Learned estimates of DFT results for possibly hypothetical materials

HfV2Se5 (Cccm) by ML-r2SCAN+U → F<sub>vib</sub>(298 K) -27 meV atom⁻¹
orthorhombic La<sub>2</sub>TiO<sub>5</sub> by ML-r2SCAN → F<sub>vib</sub>(298 K) 25 meV atom⁻¹
Hg<sub>3</sub>SCl<sub>4</sub> (P2<sub>1</sub>3, cubic) by ML-r2SCAN → F<sub>vib</sub>(298 K) -58 meV atom⁻¹
Na8In6Ag2Te5As6 (Cc) by ML-r2SCAN+rVV10 → F<sub>vib</sub>(298 K) -52 meV atom⁻¹